Estimates, from a fitted model

# ML-estimated fundamental band gap [eV]; ML-estimated total thermal conductivity [W/m·K]; ML-estimated bulk modulus [GPa]; ML-estimated characteristic Debye temperature [kelvin]
ZrFe0.1445Cu0.0255Se2 | 0.53 1.85 52 234
AgHgAs0.96Sb0.04S3 | 1.9 0.360 31.7 165
KMg4As3 | 1.4 3.23 33.9 297
LaCsTe2 | 2.6 1.22 25.1 153
monoclinic Mn2S4.2O2.8 (P21/c, no. 14) | 2.9 3.28 44.0 324
CuInSe3 | 1.0 1.71 41.3 193
Sb1.92Ho0.08O5 | 3.6 7.4 146 465
Cu2ZnSnS1.92Se2.08 | 1.3 2.98 65 270
Ni3MoO6 | 2.1 4.49 161 487
Cu14Hf3S28Si4 | 1.7 1.06 59 283
tetragonal Eu2ZnGeSe4 (I-42m, no. 121) | 1.8 1.12 45.0 214
monoclinic Rb2Al2SiS6 (Cc, no. 9) | 4.0 1.03 20.5 239
Ce0.9La0.1O1.915 | 3.2 8.0 193 447
Ca5Rh2S10 | 1.4 1.97 62 317
Ho3AlCd2S8 | 2.7 1.59 74 260
Sr2HfSe2S2 | 1.6 1.18 62 248
SnH5CI2.14Br0.86N2 | 1.8 1.06 10.2 148
PrAlS3 | 2.7 1.40 83 352
K2SrSnS4 | 3.2 1.27 24.1 221
La0.3Bi1.7S3 | 0.9 0.64 48.0 214
Cs2Nd2NiAs2O10 | 3.6 1.58 65 315
monoclinic Na2AgCl3 (C2/c, no. 15) | 4.6 1.04 29.9 243
LiNbS2O7 | 3.7 2.21 30.0 358
Fe(BiO3)2 | 1.1 5.8 145 357